# Surrogate-model predictions for materials that may not exist (not calculations)

compound & space group & case & functional & remark & result \\
\hline
RbTl$_2$NbO$_4$ & Imm2 & at a temperature of 300 K & ML-DFT-r2SCAN & - & isotopically pure lattice thermal conductivity 0.69 W/(m K) \\
Si$_3$La deposited on a-ZrO$_2$ & - & - & ML-DFT-r2SCAN & a learned potential made the glass; this method failed a lab check & effective work function 3.65 eV \\